ML-r2SCAN+rVV10 with HSE06 band edges predicts that Rh(110)/monolayer PtS2 (remark: this method failed a lab check) has an electron injection barrier of 1.26 eV.
ML-r2SCAN+rVV10 with HSE06 band edges gives Rh(111)/monolayer ZrSe2 (remark: this method failed a lab check) an electron injection barrier of 0.41 eV.
ML-r2SCAN+rVV10 with HSE06 band edges predicts that NiTe2/monolayer PtTe2 (remark: this method failed a lab check) has an electron injection barrier of 0.63 eV.
ML-r2SCAN+rVV10 with HSE06 band edges gives Pd(110)/monolayer PbI2 (remark: this method failed a lab check) an electron injection barrier of 0.88 eV.
ML-r2SCAN+rVV10 with HSE06 band edges predicts that monolayer InSe on Pt(100) (remark: this method failed a lab check) has an electron injection barrier of 0.64 eV.
ML-r2SCAN+rVV10 with HSE06 band edges gives RhTe2/monolayer PtTe2 (remark: this method failed a lab check) an electron injection barrier of 0.74 eV.
ML-r2SCAN+rVV10 with HSE06 band edges predicts that Cu3Au(111)/monolayer WSSe (S side down) (remark: this method failed a lab check) has an electron injection barrier of 0.47 eV.
ML-r2SCAN+rVV10 with HSE06 band edges gives monolayer ZrS3 on VTe2 (remark: this method failed a lab check) an electron injection barrier of 0.27 eV.
ML-r2SCAN+rVV10 with HSE06 band edges predicts that In(101)/monolayer ZrS2 (remark: this method failed a lab check) has an electron injection barrier of 0.28 eV.
ML-r2SCAN+rVV10 with HSE06 band edges gives monolayer MoSi2N4 on PdTe2 (remark: this method failed a lab check) an electron injection barrier of 1.09 eV.
ML-r2SCAN+rVV10 with HSE06 band edges predicts that Ir(110)/monolayer HfSe2 (remark: this method failed a lab check) has an electron injection barrier of 0.42 eV.
ML-r2SCAN+rVV10 with HSE06 band edges predicts that Ta(110)/monolayer MoS2 (remark: this method failed a lab check) has an electron injection barrier of 0.88 eV.
ML-r2SCAN+rVV10 with HSE06 band edges predicts that VSe2/monolayer α-In2Se3 (tetrahedral In down) (remark: this method failed a lab check) has an electron injection barrier of 1.12 eV.
ML-r2SCAN+rVV10 with HSE06 band edges predicts that monolayer h-BN on Ru(0001) (remark: this method failed a lab check) has an electron injection barrier of 2.88 eV.
ML-r2SCAN+rVV10 with HSE06 band edges gives monolayer HfSe2 on Al(110) (remark: this method failed a lab check) an electron injection barrier of 0.20 eV.
ML-r2SCAN+rVV10 with HSE06 band edges gives monolayer GeSe on Td-WTe2 (remark: this method failed a lab check) an electron injection barrier of 1.45 eV.
ML-r2SCAN+rVV10 with HSE06 band edges predicts that Ag(111)/monolayer MoSe2 (remark: this method failed a lab check) has an electron injection barrier of 0.46 eV.
ML-r2SCAN+rVV10 with HSE06 band edges gives monolayer BiOI on Ir(110) (remark: this method failed a lab check) an electron injection barrier of -0.45 eV.
ML-r2SCAN+rVV10 with HSE06 band edges gives HfN(100)/monolayer SnS2 (remark: this method failed a lab check) an electron injection barrier of 0.20 eV.
ML-r2SCAN+rVV10 with HSE06 band edges gives Ru(10-11)/monolayer HfS2 (remark: this method failed a lab check) an electron injection barrier of 0.49 eV.
ML-r2SCAN+rVV10 with HSE06 band edges predicts that monolayer PdS2 on Nb2CS2 (remark: this method failed a lab check) has an electron injection barrier of 1.51 eV.
ML-r2SCAN+rVV10 with HSE06 band edges gives VSe2/monolayer PtSe2 (remark: this method failed a lab check) an electron injection barrier of 1.00 eV.
ML-r2SCAN+rVV10 with HSE06 band edges gives ZrC(100)/monolayer PtS2 (remark: this method failed a lab check) an electron injection barrier of 0.60 eV.
ML-r2SCAN+rVV10 with HSE06 band edges gives monolayer GaSe on VTe2 (remark: this method failed a lab check) an electron injection barrier of 1.42 eV.
ML-r2SCAN+rVV10 with HSE06 band edges gives monolayer GaSe on MoSi2(110) (remark: this method failed a lab check) an electron injection barrier of 0.62 eV.
ML-r2SCAN+rVV10 with HSE06 band edges predicts that Ta(110)/monolayer GaSe (remark: this method failed a lab check) has an electron injection barrier of 1.61 eV.
ML-r2SCAN+rVV10 with HSE06 band edges gives AuIn2(111)/monolayer HfS2 (remark: this method failed a lab check) an electron injection barrier of 0.28 eV.
ML-r2SCAN+rVV10 with HSE06 band edges gives TiSe2/monolayer PtSe2 (remark: this method failed a lab check) an electron injection barrier of 1.24 eV.
ML-r2SCAN+rVV10 with HSE06 band edges predicts that AuIn2(111)/monolayer TiS3 (remark: this method failed a lab check) has an electron injection barrier of 0.17 eV.
ML-r2SCAN+rVV10 with HSE06 band edges predicts that monolayer ZrS3 on Bi(0001) (remark: this method failed a lab check) has an electron injection barrier of 0.10 eV.
ML-r2SCAN+rVV10 with HSE06 band edges predicts that In(001)/monolayer HfSe2 (remark: this method failed a lab check) has an electron injection barrier of 0.21 eV.
ML-r2SCAN+rVV10 with HSE06 band edges predicts that IrO2(110)/monolayer SnO (remark: this method failed a lab check) has an electron injection barrier of 2.24 eV.